README: all listed values are machine-learned estimates of what the stated method would give and should not be cited as calculations or measurements. Some random noise has been added.

With exchange and correlation described by surrogate HSE06, the pairwise binding energy for the 1NN complex of a single Si atom replacing Te with an added vanadium atom on top of the layer in monolayer MoTe2 (remark: all defects neutral) is 1.5 eV.
Applied to Ni at an interstitial site placed at the ErSi (CrB type)-on-SiGe(001) interface (remark: an idealized interface), surrogate r2SCAN gives the segregation energy per atom (most stable interface position minus a position inside the semiconductor) as -1.6 eV.
Our surrogate HSE06 estimate of the defect-pair binding energy (all species neutral, positive for attraction) for Hf0.5Zr0.5O2 in hafnia's polar orthorhombic form, with Hf and Zr in alternate (001) planes containing C at a site normally held by Zr and the Bi_Zr substitutional defect as nearest neighbours is 1.34 eV.
We report the surrogate r2SCAN best-site segregation energy (interface minus semiconductor interior) for the Mo interstitial in the interfacial region of LaCu2 (relaxed from COD 1524225)/Si(111) (remark: an idealized interface) as about -2.00 eV.
Surrogate r2SCAN+rVV10 predicts the relaxed work of adhesion for a film of W(110) on Fe2P-type Pd2Si(0001) with 4.2 atoms/nm² of Cl at the interface (remark: this method has passed no lab check, and failed one on pairs that react) to be 1.5 J/m2.
The surrogate r2SCAN number for the segregation energy per atom (most stable interface position minus a position inside the semiconductor) of an extra Zn atom between lattice sites at the interface of SiGe(001) with an overlayer of amorphous Nb0.9Ti0.1O2.45 (remark: an idealized interface; a learned potential made the glass) is -2.0 eV.
For a system consisting of a film of Au(001) on FeSi-type CoSi(110) with 4.9 atoms of O per square nanometre at the interface (remark: not checked against measurements), the surrogate r2SCAN relaxed interfacial work of separation is about 0.8 J/m2.
With the surrogate HSE06 functional, the neutral-pair binding energy (positive when the pair is more stable than its separate neutral parts) for one Ba atom in place of a host Ge atom with Mg substituting for Ge as its nearest neighbour in SiGe, ordered as zinc blende (the real alloy is random) works out to about 2.12 eV.
